These calculated values have been blurred a little, so none is exact

bulk 2H-MoS2, vacant Mo site with P at a site normally held by S as its nearest neighbour / approximate HSE06 (remark: P_S–v_Mo(0) can rearrange into a lower defect; P_S–v_Mo can rearrange into a lower defect) / binding energy, neutral complex from neutral partners: 1.39 eV
monoclinic ZrO2, Sc on Zr's site next to Ti on Zr's site / approximate HSE06 (remark: the host may rearrange around Sc_Zr–Ti_Zr(+1)) / transition level above valence band (+1/0): 0.13 eV
polar orthorhombic HfO2, Sc at a Hf site next to Ti replacing a Hf atom / approximate HSE06 / -1/-2 charge-state transition energy above the VBM: 4.34 eV
HfSiO4 in I41/amd, complex of N at an O site and P in place of one Si atom / approximate HSE06 / binding energy of the +1 complex: 0.61 eV
InGaAs2 in P-4m2, Sb migration by the vacancy mechanism, ordered zinc-blende, on As's site, paired with a vacancy of As, charge +1 / approximate HSE06 / activation energy for migration (in all three dimensions): 2.72 eV
HfZrO4 in Pc, Sr at a site normally held by Hf with Sr occupying one Hf site as its nearest neighbour, an ordered alloy / approximate HSE06 (remark: the host may rearrange around Sr_Hf–Sr_Hf(0)) / binding energy (positive if they attract) (between neutral defects): 1 eV
MgO in Fm-3m, one Sc atom in place of a host Mg atom immediately neighbouring one Ga atom in place of a host Mg atom / approximate HSE06 / E_C − ε(0/-1): -0.4 eV
α-quartz SiO2, Sn_Si-V_O pair / approximate HSE06 / neutral binding energy: 2.28 eV
bixbyite Y2O3, complex of an aluminum atom occupying an yttrium site and germanium substituting for yttrium / approximate HSE06 / binding energy at E_F = mid-gap: 0.52 eV
cubic Sc2O3 in Ia-3, Mg_Sc-Zr_Sc complex / approximate HSE06 / binding energy associated with Mg_Sc(0) + Zr_Sc(+1) → Mg_Sc–Zr_Sc(+1): 0.25 eV
diamond, substitutional O on the C sublattice next to a vacant C site / approximate HSE06 / transition level above valence band (+2/+1): 0.54 eV
silicon, Se_Si substitution paired with Te substituting for Si / approximate HSE06 / +1/0 level below the conduction band minimum: -0.26 eV
wurtzite ZnO in P63mc, nearest-neighbor pair of a V_Zn vacancy and the zinc vacancy / approximate HSE06 (remark: v_Zn–v_Zn(-4) may not be converged) / complex binding energy, v_Zn(-2) + v_Zn(-2) → v_Zn–v_Zn(-4): -1.62 eV
4H-SiC, complex of substitutional Be on the Si sublattice and N substituting for C / approximate HSE06 / binding energy (positive if they attract) (Be_Si(-1) + N_C(+1) → Be_Si–N_C(0)): 0.69 eV
germanium, C atom occupying a Ge site paired with a C_Ge substitution / approximate HSE06 / neutral complex dissociation energy: -0.86 eV
CoSi2 in Fm-3m, interstitial He atom, fluorite-type / approximate r2SCAN / migration barrier (in all three dimensions): 3.13 eV
wurtzite AlN, Li_Al substitution / approximate HSE06 / distance of the -1/-2 level below the conduction band: 4.15 eV
zinc-blende CdTe, interstitial H next to interstitial H / approximate HSE06 / pair binding energy (H_i(-1) + H_i(+1) → H_i–H_i(0)): 2.53 eV
Mo, Mn_Mo with a neighbouring V_Mo, bcc / approximate r2SCAN / migration barrier (in all three dimensions): 1.44 eV
β-Si3N4, germanium on the silicon site paired with phosphorus replacing a silicon atom / approximate HSE06 (remark: Ge_Si–P_Si(-5) has rearranged away from the named sites; some electrons of Ge_Si–P_Si(-5) may be the host's own; Ge_Si–P_Si(-5) may not be converged; some electrons of P_Si(-3) may be the host's own) / binding energy of the complex formed via Ge_Si(-2) + P_Si(-3) → Ge_Si–P_Si(-5): -1.11 eV
beta-Ga2O3 in C2/m, first-neighbour pair formed by Cl on the O sublattice and Zn substituting for Ga / approximate HSE06 / stabilization energy of the pair in Cl_O(+1) + Zn_Ga(-1) → Cl_O–Zn_Ga(0): 1.19 eV
wurtzite GaN, As substituting for N paired with Cd at a site normally held by Ga at nearest-neighbour distance / approximate HSE06 (remark: As_N–Cd_Ga can rearrange into a lower defect) / +1/0 thermodynamic level (from VBM): 0.47 eV
Si2N2O, Ti(i) with charge +2, orthorhombic, unpaired electrons: 2 / approximate HSE06 / long-range migration barrier (along [0 0 1]): 0.71 eV
θ-Al2O3, nearest-neighbour configuration of the F_O substitutional defect and Hf at a site normally held by Al / approximate HSE06 / binding energy for E_F pinned at mid-gap: -0.71 eV
ZB InP, vacancy on the P site / approximate HSE06 / transition level above valence band (+3/+1): 0.92 eV
BN, Zr atom at an interstitial site, q = +2, hexagonal, unpaired electrons: 2 / approximate HSE06 / hopping barrier for long-range diffusion (within the (0 0 1) plane): 1.37 eV
SnO2, In_Sn–V_Sn pair carrying total charge -5, rutile / approximate HSE06 (remark: r2SCAN's barrier changed by -0.46 eV from the smaller supercell to the larger, so it may not be converged in the cell's size; The guest and the vacancy have formal charges of one sign, so they may repel, and be kept together only by the definition) / long-range migration barrier (in all three dimensions): 2.16 eV
zircon, ZrSiO4, C on the O site paired with a O vacancy carrying total charge -2 / approximate HSE06 / long-range migration barrier (in all three dimensions): 4.25 eV
zinc-blende GaAs in F-43m, Zn on Ga's site next to a vacancy of As / approximate HSE06 / +2/0 level relative to the VBM: 0.03 eV
rutile TiO2, Al in place of one Ti atom next to a missing O atom / approximate HSE06 (remark: sensitive to the host's soft mode) / transition level for +2/+1 relative to the VBM: 0.15 eV
bulk 2H-WS2, Mo-on-W substitution in the first coordination shell of substitutional C on the S site / approximate HSE06 / binding energy of the 0 complex: 0.5 eV
zinc-blende AlAs, complex of tellurium in place of one arsenic atom and a vacancy on the aluminum site / approximate HSE06 / ε(+1/0) above the valence band maximum: 0.45 eV